ML-r²SCAN+rVV10 gives Ti–B glass (54 at.% Ti and 46 at.% B, density 2.518 g/cm³) (remark: a learned potential made the glass) an energy of formation ΔE_f of -0.30 eV per atom. ML-r²SCAN+rVV10 predicts that Ge–As–Te glass (16 at.% Ge, 23 at.% As and 61 at.% Te) (remark: a learned potential made the glass) has an energy of formation ΔE_f of 0.09 eV per atom. ML-r²SCAN+rVV10 predicts that amorphous Zn62Mg19In13Ga6 oxide (remark: a learned potential made the glass) has an energy of formation ΔE_f of -1.83 eV per atom. ML-r²SCAN+rVV10 predicts that Ge–P–Te glass (49 at.% Ge, 16 at.% P and 35 at.% Te) (remark: a learned potential made the glass) has an energy of formation ΔE_f of 0.11 eV per atom. ML-r²SCAN+rVV10 gives ZnSnGaOx glass (Zn:Sn:Ga = 72:16:12) (remark: a learned potential made the glass) an energy of formation ΔE_f of -1.66 eV per atom. ML-r²SCAN+rVV10 gives amorphous Ta88Al12 oxide (remark: a learned potential made the glass) an energy of formation ΔE_f of -3.04 eV per atom. ML-r²SCAN+rVV10 predicts that aluminum yttrium oxide glass (Al0.75Y0.25O1.5) (remark: a learned potential made the glass) has an energy of formation ΔE_f of -3.40 eV per atom. ML-r²SCAN+rVV10 gives HfZrSiYOx glass (Hf:Zr:Si:Y = 59:24:9:8) (remark: a learned potential made the glass) an energy of formation ΔE_f of -3.67 eV per atom. ML-DFT (r2SCAN) predicts that glassy Zr–Co–Y–B (49 at.% Zr, 26 at.% Co, 21 at.% Y and 4 at.% B) (remark: a learned potential made the glass) has an energy of formation ΔE_f of -0.01 eV per atom. ML-DFT (r2SCAN) predicts that Zr–Au–Si–P glass (31 at.% Zr, 6 at.% Au, 10 at.% Si and 53 at.% P) (remark: a learned potential made the glass) has an energy of formation ΔE_f of -0.74 eV per atom. ML-r²SCAN+rVV10 predicts that YLiCaOx glass (Y:Li:Ca = 68:22:10) (remark: a learned potential made the glass) has an energy of formation ΔE_f of -3.45 eV per atom. ML-DFT (r2SCAN) gives amorphous Nb37B44Co19 (remark: a learned potential made the glass) an energy of formation ΔE_f of -0.30 eV per atom. ML-DFT (r2SCAN) predicts that amorphous Ti53Al39Co8 (remark: a learned potential made the glass) has an energy of formation ΔE_f of -0.21 eV per atom. ML-r²SCAN+rVV10 predicts that Al-Si-B-O-N glass (cation ratio Al:Si:B = 79:17:4, N/(N+O) = 0.44) (remark: a learned potential made the glass) has an energy of formation ΔE_f of -2.27 eV per atom. ML-DFT (r2SCAN) gives amorphous Fe76Si11Y7Zr6 (remark: a learned potential made the glass) an energy of formation ΔE_f of -0.03 eV per atom. ML-DFT (r2SCAN) predicts that amorphous Ti70B20Nb10 (remark: a learned potential made the glass) has an energy of formation ΔE_f of -0.12 eV per atom.